Estimates, from a fitted model

Each compound, then its ML-estimated mean atomic volume [Å³ per atom]
Li3(MnTe2)2, 26
LiHoO2, 12.9
CaV4Nb3O12, 10.8
LiH6C2VO3Se, 10.9
EuRh4As12, 18.6
Rb2DyNb2ClO7, 17.3
W0.8Se0.2O3, 13.3
K2ZnO2, 17.8
RbDyZnSe3, 28
Tl0.06In0.94Se, 28
AlAs0.97P0.03 (space group F-43m), 23
BH4CN3, 9.3
SrFePbO3F, 14.6
Gd2ZnS4, 23
EuAg0.95TeCl0.1F0.9 (space group P4/nmm), 23
PtN2Cl2O4, 17.3